| formula | symmetry | method | result |
|---|---|---|---|
| Li2H14C11S5O7 | No. 9 | ML-r2SCAN, quasi-harmonic to first order | mean linear thermal expansion at 300 K by r2SCAN 23.7 10⁻⁶/K |
| Ba2SrZr6Pb3O18 | R-3m | ML-r2SCAN | mean linear thermal expansion at 300 K 8.5 ppm/K |